Task: estimate the ML-r²SCAN result for SnMgW2O8 (space group P-1).
Answer: static dielectric constant ε0 27